Crystal, Symmetry, Case, Functional, Remark, Result
NaLaCuO3, P-1, "neutral vacant oxygen site, in the oxygen-rich limit", ML-r2SCAN, -, formation energy 2.80 eV
MnNi12Sc3, P4/mmm, -, ML-r2SCAN, -, formation energy -0.34 eV per atom
SrNb5Bi3, Ia-3, -, ML-r2SCAN, -, formation energy -0.14 eV per atom
ZrTa4Mo, C2/m, -, ML-r2SCAN, -, formation energy 0.00 eV per atom
I41md NbP(101) on P-4m2 AlGaAs2(112) [zincblende (110)], -, -, ML-r²SCAN+rVV10 with HSE06 band edges, this method failed a lab check, electron barrier 0.82 eV
MgNiP, P4/nmm, -, ML-r2SCAN, -, shear modulus 59 GPa
Fe3Co3As, R-3m, -, ML-r2SCAN, -, predicted band gap 0.00 eV
Ac3SiN4F, I4/mcm, T = 300 K, ML-r2SCAN, -, isotopically pure lattice thermal conductivity 2.20 W/(m K)
"melt-quenched amorphous Al-Si-Ca-O-N (cation ratio Al:Si:Ca = 42:38:20, N/(N+O) = 0.32)", -, -, ML-r²SCAN with HSE06's shift, a learned potential made the glass; this method failed a lab check, predicted Tauc gap 5.13 eV
monolayer PdS2 on VN(100), -, -, ML-r²SCAN+rVV10 with HSE06 band edges, this method failed a lab check, electron barrier 0.43 eV
4H-SiC–a-Zr0.9Si0.1O1.22N0.52 interface, -, -, ML-r²SCAN with hybrid band edges, a learned potential made the glass; this method failed a lab check, electron barrier -0.14 eV
C15H18O3Se, P21, -, ML-r²SCAN+rVV10, -, predicted band gap 3.65 eV